{"compound": "CuAu(101)/BaSnO₃(100) junction", "method": "ML-r²SCAN+rVV10", "remark": "this method failed a lab check", "work per unit area to separate the interface into two free surfaces [J/m2]": 1.46}
{"compound": "Pm-3m LuMg(110) on P4mm BaTiO3(110)", "method": "ML-r²SCAN+rVV10", "remark": "this method failed a lab check", "work per unit area to separate the interface into two free surfaces [J/m2]": 2.62}
{"compound": "P42/mnm SnO2(110) on Fm-3m LiH(100)", "method": "ML-r²SCAN+rVV10", "remark": "this method failed a lab check", "work per unit area to separate the interface into two free surfaces [J/m2]": 1.10}
{"compound": "TlBiS₂(101̄4)/HfS₃(001) junction, fit 2", "method": "ML-r²SCAN+rVV10", "remark": "this method failed a lab check", "work per unit area to separate the interface into two free surfaces [J/m2]": 0.30}
{"compound": "Pm-3m ErMg(110) on C2/m HgCdO2(100)", "method": "ML-r²SCAN+rVV10", "remark": "this method failed a lab check", "work per unit area to separate the interface into two free surfaces [J/m2]": 4.81}
{"compound": "Mo₃Ge(100)/Ti₃Al(0001) junction", "method": "ML-r²SCAN+rVV10", "remark": "this method failed a lab check", "work per unit area to separate the interface into two free surfaces [J/m2]": 4.53}
{"compound": "P42/mnm TaO2(100) on P63/mmc Zr(0001)", "method": "ML-r²SCAN+rVV10", "remark": "this method failed a lab check", "work per unit area to separate the interface into two free surfaces [J/m2]": 3.15}
{"compound": "MgI₂(0001)/YFeO₃(110) junction", "method": "ML-r²SCAN+rVV10", "remark": "this method failed a lab check", "work per unit area to separate the interface into two free surfaces [J/m2]": 0.27}
{"compound": "Fm-3m Mg2Sn(111) on P-4m2 HgCdTe2(100) [zincblende (110)]", "method": "ML-r²SCAN+rVV10", "remark": "this method failed a lab check", "work per unit area to separate the interface into two free surfaces [J/m2]": 0.72}
{"compound": "YPt₃(100)/hexagonal GaN(101̄0) junction", "method": "ML-r²SCAN+rVV10", "remark": "this method failed a lab check", "work per unit area to separate the interface into two free surfaces [J/m2]": 2.78}
{"compound": "tetragonal ZrO₂(001)/ThRh₃(111) junction", "method": "ML-r²SCAN+rVV10", "remark": "this method failed a lab check", "work per unit area to separate the interface into two free surfaces [J/m2]": 2.14}
{"compound": "BeSiN₂(100)/cubic ZnS(110) junction", "method": "ML-r²SCAN+rVV10", "remark": "this method failed a lab check", "work per unit area to separate the interface into two free surfaces [J/m2]": 1.08}
{"compound": "Mg₂Sn(111)/CaCrO₄(100) junction", "method": "ML-r²SCAN+rVV10", "remark": "this method failed a lab check", "work per unit area to separate the interface into two free surfaces [J/m2]": 1.06}
{"compound": "Sc₃InN(111)/Ag₃Sn(100) junction", "method": "ML-r²SCAN+rVV10", "remark": "this method failed a lab check", "work per unit area to separate the interface into two free surfaces [J/m2]": 2.58}
{"compound": "ZnGa₂O₄(100)/Co₂MnGa(100) junction, fit 2", "method": "ML-r²SCAN+rVV10", "remark": "this method failed a lab check", "work per unit area to separate the interface into two free surfaces [J/m2]": 3.18}
{"compound": "CaO₂H₂(0001)/Ag₂GeS₃(100) junction", "method": "ML-r²SCAN+rVV10", "remark": "this method failed a lab check", "work per unit area to separate the interface into two free surfaces [J/m2]": 0.23}
{"compound": "RbLaO₂(101̄1)/InP(110) junction", "method": "ML-r²SCAN+rVV10", "remark": "this method failed a lab check", "work per unit area to separate the interface into two free surfaces [J/m2]": 0.66}
{"compound": "Fm-3m CrN(100) on I-4 Cu2ZnSnS4(001), fit 2", "method": "ML-r²SCAN+rVV10", "remark": "this method failed a lab check", "work per unit area to separate the interface into two free surfaces [J/m2]": 1.35}
{"compound": "HfSiO₄(110)/BaSnO₃(100) junction", "method": "ML-r²SCAN+rVV10", "remark": "this method failed a lab check", "work per unit area to separate the interface into two free surfaces [J/m2]": 1.15}
{"compound": "Cmcm SrSn(010) on Fd-3m Si(111)", "method": "ML-r²SCAN+rVV10", "remark": "this method failed a lab check", "work per unit area to separate the interface into two free surfaces [J/m2]": 1.50}
{"compound": "CaCN₂(011̄2)/Ba₂TiO₄(001) junction", "method": "ML-r²SCAN+rVV10", "remark": "this method failed a lab check", "work per unit area to separate the interface into two free surfaces [J/m2]": 0.77}
{"compound": "SrAg₅(101̄0)/ZnSb₂O₆(101) junction", "method": "ML-r²SCAN+rVV10", "remark": "this method failed a lab check", "work per unit area to separate the interface into two free surfaces [J/m2]": 2.55}
{"compound": "SrZn₂As₂(101̄1)/HfB₂(0001) junction", "method": "ML-r²SCAN+rVV10", "remark": "this method failed a lab check", "work per unit area to separate the interface into two free surfaces [J/m2]": 2.28}
{"compound": "P-6m2 MoP(0001) on Pnma Co2Si(001)", "method": "ML-r²SCAN+rVV10", "remark": "this method failed a lab check", "work per unit area to separate the interface into two free surfaces [J/m2]": 4.98}